Estimates, from a fitted model

For each compound: ML-estimated band gap [eV]; ML-estimated electronic dielectric constant; ML-estimated highest optical mode frequency [cm⁻¹]; ML-estimated Debye temperature [K]
PbSi0.3Ti0.7O3 | 3.8 5.2 973 300
Nd<sub>12</sub>SiO<sub>20</sub> | 5.3 4.04 732 380
ScAgS2 | 2.1 7.5 342 260
CsSnCl0.5Br2.5 | 1.9 4.91 110 140
NiHfF<sub>6</sub> | 5.7 2.01 658 320
MgGeK<sub>0.2</sub>N<sub>1.8</sub> | 3.3 4.38 837 560
FePdRh<sub>2</sub>Se<sub>6</sub> | 0.35 18.4 263 230
Ag2SnTe3 | 0.23 13.7 186 140
Sm<sub>12</sub>Ti<sub>3</sub>Te<sub>12</sub>PbO<sub>14</sub> | 0.30 8.4 546 230
TbBiAs2O8 | 3.7 4.07 875 370
CrTl(BiO<sub>3</sub>)<sub>2</sub> | 1.7 6.0 688 260
K<sub>2</sub>SeW<sub>3</sub>O<sub>12</sub> | 3.5 3.81 1028 270
Y(ClO<sub>3</sub>)<sub>3</sub> | 7.1 2.78 1110 280
Er<sub>2</sub>ZrS<sub>5</sub> | 1.5 8.3 380 310
BiOBr<sub>0.96</sub>I<sub>0.04</sub> | 2.5 6.4 482 160
Na<sub>0.88</sub>Cs<sub>0.12</sub>AsSe<sub>2</sub> | 1.8 6.4 277 170